Surrogate-model predictions

2H-WS2 [P63/mmc], nearest-neighbor pair of a Se atom occupying a S site and a Ge atom occupying a W site; ML-estimated HSE06 (remark: shallow levels aren't counted); location of ε(-1/-2) above the valence band edge 0.69 eV
monoclinic ZrO2, S atom occupying an O site beside C replacing an O atom; surrogate HSE06 (remark: shallow levels aren't counted); transition level above valence band (+6/+4) 2.59 eV
rhombohedral LaAlO3 [R-3c], complex of Ti substituting for La and the Al vacancy; ML-estimated HSE06 (remark: shallow levels aren't counted); ε(-2/-3) above the valence band maximum 3.77 eV
zinc-blende GaAs [F-43m], nearest-neighbor pair of La at a Ga site and K in place of one Ga atom; ML-estimated HSE06 (remark: shallow levels aren't counted); thermodynamic charge transition level (0/-1) from the valence band 0.55 eV
alpha-Al2O3 [R-3c], Ti_Al substitution beside Fe substituting for Al; ML-predicted HSE06 (remark: shallow levels aren't counted); transition level above valence band (-1/-2) 6.75 eV
tetragonal SrTiO3, N at an interstitial site as a nearest neighbour of Cu at an interstitial site; ML-HSE06 (remark: shallow levels aren't counted); ε(+1/0) − E_V 2.1 eV
wurtzite ZnO [P63mc], interstitial C atom in the first coordination shell of a single Ge atom replacing Zn; surrogate HSE06 (remark: shallow levels aren't counted); location of ε(+4/+3) above the valence band edge 0.19 eV
β-Ga2O3 [C2/m], Ge on Ga's site next to Na on Ga's site; ML-estimated HSE06 (remark: shallow levels aren't counted); +1/0 level, VBM-referenced 0.81 eV
baddeleyite-type HfO2, F_O substitution paired with a Na atom occupying a Hf site; ML-predicted HSE06 (remark: shallow levels aren't counted); (+1/0) level measured from the valence band maximum 0.61 eV
wurtzite GaN, sulfur replacing a nitrogen atom paired with a missing gallium atom; ML-predicted HSE06 (remark: shallow levels aren't counted); transition level for -1/-2 relative to the VBM 1.89 eV
HfZrO4 [Pc], 1NN complex of B on the Zr sublattice with a single Al atom replacing Zr, an ordered alloy; ML-predicted HSE06 (remark: shallow levels aren't counted); ε(+1/0) above the valence band maximum 0.77 eV
zinc-blende ZnSe, F_Se-C_i pair; ML-HSE06 (remark: shallow levels aren't counted); transition level above valence band (0/-1) 2.22 eV
InGaZnO4 [P2/m], complex of antimony substituting for indium and interstitial chromium, an ordered alloy; surrogate HSE06 (remark: shallow levels aren't counted); (+4/+3) level measured from the valence band maximum 1.37 eV
hexagonal La2O3 [P-3m1], C_La-S_O complex; surrogate HSE06 (remark: shallow levels aren't counted); -4/-5 level relative to the VBM 4.52 eV
Si, pair made of vanadium in an interstitial position and Al at a substitutional site; ML-HSE (remark: shallow levels aren't counted); transition level above valence band (+1/0) 0.88 eV
4H-SiC, substitutional In on the C sublattice paired with a Cr atom at an interstitial site; ML-HSE06 (remark: shallow levels aren't counted); +2/+1 level relative to the VBM 0.62 eV